amorphous Ge–Se–S (17 at.% Ge, 66 at.% Se and 17 at.% S); ML-HSE06 (remark: a learned potential made the glass); estimated band gap (tail states excluded) 2.49 eV
amorphous Y₀.₅₄Sr₀.₂₄Si₀.₂₂Ox; ML-HSE06 (remark: a learned potential made the glass); estimated E_g (with band tails) 5.01 eV
amorphous Al–Ge–Sb–S (4 at.% Al, 42 at.% Ge, 12 at.% Sb and 42 at.% S); ML-HSE06 (remark: a learned potential made the glass); estimated band gap (tail states excluded) 1.76 eV
amorphous Si-Y-O-N (cation ratio Si:Y = 69:31, N/(N+O) = 0.35); ML-HSE06 (remark: a learned potential made the glass); estimated E_g (with band tails) 4.51 eV
amorphous Ge13Si8Se79; ML-r2SCAN+D3 (remark: a learned potential made the glass); estimated band gap (tail states excluded) 1.81 eV
amorphous Al54Si46 oxynitride with 15% N; ML-r2SCAN (remark: a learned potential made the glass); estimated E_g (with band tails) 3.70 eV
amorphous Ga–Te–Se (13 at.% Ga, 80 at.% Te and 7 at.% Se); ML-r2SCAN+D3 (remark: a learned potential made the glass); estimated band gap (tail states excluded) 0.90 eV
amorphous Al₀.₇Si₀.₁₅Sr₀.₁₅Ox; ML-r2SCAN (remark: a learned potential made the glass); estimated E_g (with band tails) 4.18 eV
amorphous Ge-Y-O-N (cation ratio Ge:Y = 93:7, N/(N+O) = 0.22); ML-HSE06 (remark: a learned potential made the glass); estimated E_g (with band tails) 3.62 eV
amorphous Ge–Sb–Se–S (16 at.% Ge, 16 at.% Sb, 54 at.% Se and 14 at.% S); ML-HSE06 (remark: a learned potential made the glass); estimated band gap (tail states excluded) 2.28 eV
amorphous As–Sb–Se (9 at.% As, 19 at.% Sb and 72 at.% Se); ML-HSE06 (remark: a learned potential made the glass); estimated band gap (tail states excluded) 1.61 eV
amorphous Ge–Si–Te–Se (7 at.% Ge, 26 at.% Si, 45 at.% Te and 22 at.% Se); ML-HSE06 (remark: a learned potential made the glass); estimated band gap (tail states excluded) 1.90 eV
amorphous Ga–Si–As–Te (6 at.% Ga, 15 at.% Si, 32 at.% As and 47 at.% Te); ML-r2SCAN+D3 (remark: a learned potential made the glass); estimated band gap (tail states excluded) 1.18 eV
amorphous Si-Y-O-N (cation ratio Si:Y = 68:32, N/(N+O) = 0.21); ML-r2SCAN (remark: a learned potential made the glass); estimated E_g (with band tails) 3.79 eV
amorphous silicon-arsenic-sulfur (40 at.% Si, 30 at.% As and 30 at.% S); ML-HSE06 (remark: a learned potential made the glass); estimated band gap (tail states excluded) 2.34 eV
amorphous Si72Mg28 oxynitride with 14% N; ML-r2SCAN (remark: a learned potential made the glass); estimated E_g (with band tails) 3.73 eV
amorphous Y₀.₅₇Si₀.₃Ti₀.₁₃Ox; ML-r2SCAN (remark: a learned potential made the glass); estimated E_g (with band tails) 3.56 eV
amorphous S51Y44Ti5 oxide; ML-HSE06 (remark: a learned potential made the glass); estimated E_g (with band tails) 4.75 eV
amorphous Si-Ta-O-N (cation ratio Si:Ta = 81:19, N/(N+O) = 0.36); ML-r2SCAN (remark: a learned potential made the glass); estimated E_g (with band tails) 2.36 eV
amorphous Ge–Sb–Se (22 at.% Ge, 27 at.% Sb and 51 at.% Se); ML-r2SCAN+D3 (remark: a learned potential made the glass); estimated band gap (tail states excluded) 1.35 eV
amorphous Y49La25Mg15Ga11 oxide; ML-HSE06 (remark: a learned potential made the glass); estimated E_g (with band tails) 4.76 eV
amorphous Si-Al-Y-O-N (cation ratio Si:Al:Y = 77:13:10, N/(N+O) = 0.14); ML-HSE06 (remark: a learned potential made the glass); estimated E_g (with band tails) 4.98 eV
amorphous Ta77Si23 oxide; ML-r2SCAN (remark: a learned potential made the glass); estimated E_g (with band tails) 3.74 eV
amorphous Ca-Si-Al-O-N (cation ratio Ca:Si:Al = 52:40:8, N/(N+O) = 0.15); ML-r2SCAN (remark: a learned potential made the glass); estimated E_g (with band tails) 3.46 eV